Predictions of a model fitted to DFT for materials that may not exist (not first-principles results)

Crystal, Space group, Functional, Conduction band spin splitting parameter α_c [eV Å]
orthorhombic Cs3 Ga1 N2, "Pnma, no. 62", ML-r2SCAN + SOC, 0.0000
cubic F6 Hf1 K2, "Fm-3m, no. 225", ML-r2SCAN + SOC, 0.0000
hexagonal Mg3 S12 Sb3 Sc1, "P63/m, no. 176", ML-r2SCAN + SOC, 0.0000
Tl2CrO4, P-3m1, ML-r2SCAN + SOC, 0.0000
rhombohedral Ga1 La1 Po2, "R-3m, no. 166", ML-r2SCAN + SOC, 0.0000
rhombohedral I5 Na4 U1, "R3m, no. 160", ML-r2SCAN + SOC, 0.1773
monoclinic As4 Mg1 Zn3, "P21, no. 4", ML-r2SCAN + SOC, 0.1017
KNa2InCl4, P2/m, ML-r2SCAN + SOC, 0.0000
orthorhombic Ba2 F5 Ga1, "Immm, no. 71", ML-r2SCAN + SOC, 0.0000
orthorhombic Cl5 Cs1 Tl2 Zn1, "Immm, no. 71", ML-r2SCAN + SOC, 0.0000
trigonal S5 Se3 Sn4, "P3m1, no. 156", ML-r2SCAN + SOC, 0.1096
MgCdZnF6, P-31c, ML-r2SCAN + SOC, 0.0000
monoclinic Mo1 S2 Se2 W1, "Pm, no. 6", ML-r2SCAN + SOC, 0.2463
C8H8O14P2Zn4, P21/c, ML-r2SCAN + SOC, 0.0000
monoclinic Ge1 O5 Sc2, "C2/c, no. 15", ML-r2SCAN + SOC, 0.0000
Rb2GdInO4, F23, ML-r2SCAN + SOC, 0.0601
Na5Se2Br, I4/mcm, ML-r2SCAN + SOC, 0.0000
triclinic Ca2 F5 O2 V1, "P-1, no. 2", ML-r2SCAN + SOC, 0.0000
monoclinic Nb1 O6 Ra2 Sc1, "P21, no. 4", ML-r2SCAN + SOC, 0.0816
Rb3Li2I5, Imm2, ML-r2SCAN + SOC, 0.0891
trigonal In1 K1 Mo2 O8, "P-3m1, no. 164", ML-r2SCAN + SOC, 0.0000
Cs2RbInO3, C2/m, ML-r2SCAN + SOC, 0.0000
KNaP30, P-1, ML-r2SCAN + SOC, 0.0000
orthorhombic H5 In3 K3 Pt1 Rb2, "Pmc21, no. 26", ML-r2SCAN + SOC, 0.1882